Machine-learning estimates, not calculations

| Crystal | Theory | Remark | Work of separation per unit area [J m⁻²] |
|---|---|---|---|
| NiFe2O4 (100) (Imma) [spinel (110)] with a VFeSb (110) (F-43m) overlayer | ML-estimated r2SCAN+rVV10 | - | 2.8 |
| RbHoS2 (11-20) (R-3m) with an Au (110) (Fm-3m) overlayer | ML-estimated r2SCAN+rVV10 | this method failed a lab check: work of separation | 1 |
| Im-3m Cs(110) on C2/m BaBiO3(010) | ML-estimated r2SCAN+rVV10 | this method failed a lab check: work of separation | 1.1 |
| Cd (0001) (P6_3/mmc) with an Ir (110) (Fm-3m) overlayer | ML-estimated r2SCAN+rVV10 | - | 3.2 |
| YbSi2 (10-11) (P6/mmm) with a HfC (100) (Fm-3m) overlayer | ML-estimated r2SCAN+rVV10 | - | 1.6 |
| P63/mmc Co(10-10) on Pnma Nb2C(201) | ML-estimated r2SCAN+rVV10 | - | 4 |
| Tl2O (0001) (R-3m) with a MgB2 (0001) (P6/mmm) overlayer | ML-estimated r2SCAN+rVV10 | this method failed a lab check: work of separation | 0.8 |
| Fm-3m ThSe(100) on I4/mcm Fe2B(101) | ML-estimated r2SCAN+rVV10 | - | 2.7 |